Machine-learning estimates, not calculations

Compound, Symmetry, Case, Functional, Remark, Result
HfO2, Pca21, P substituting for Hf next to a single C atom replacing Hf, estimated HSE06, -, binding energy (positive if they attract) (between neutral defects) 1.41 eV
θ-Al2O3, -, interstitial Cr next to interstitial Ni, ML-HSE06, -, binding energy in the neutral charge state 0.74 eV
wurtzite BeO, P63mc, I-on-O substitution and a single S atom replacing O side by side, surrogate HSE06, -, binding energy for E_F pinned at the valence band's top -1.06 eV
zircon-type HfSiO₄, I4₁/amd, "interstitial vanadium diffusion, q = 0", ML-estimated r²SCAN, -, migration barrier 0.9 eV
monoclinic ZrO2, -, Cd_Zr-K_i pair, estimated HSE06, -, pair binding energy at total charge +1 0.51 eV
rhombohedral LaAlO3, R-3c, Cu on Al's site next to Sc on Al's site, ML-predicted HSE06, shallow levels aren't counted, transition level for -1/-2 relative to the VBM 2.89 eV
4H-SiC, -, complex of Lu in place of one C atom and a Co interstitial, ML-estimated HSE06, shallow levels aren't counted, +2/+1 level relative to the VBM 1.09 eV
InGaZnO4, P2/m, "complex of W at a site normally held by Ga and a single Ca atom replacing In at nearest-neighbour separation, an ordered alloy", ML-HSE06, -, "complex binding energy, Ca_In(-1) + W_Ga(+1) → Ca_In–W_Ga(0) 0.34 eV"